ML-r2SCAN+rVV10, quasi-harmonic to first order gives Ba2YScS5 (space group Cmc21) a mean linear thermal expansion at 300 K by r2SCAN of 11.9 10⁻⁶/K.
ML-r2SCAN, quasi-harmonic to first order predicts that WOTe₇Cl₅ (space group Pcca) has a mean linear thermal expansion at 300 K by r2SCAN of 22.5 10⁻⁶/K.
ML-r2SCAN+rVV10, quasi-harmonic to first order predicts that SrZn₁₅TeS₁₅ (space group Pmn2₁) has a mean linear thermal expansion at 300 K by r2SCAN of 7.1 10⁻⁶/K.
ML-r2SCAN, quasi-harmonic to first order gives Ni3As2 (space group Ibam) a mean linear thermal expansion at 300 K by r2SCAN of 13.2 10⁻⁶/K.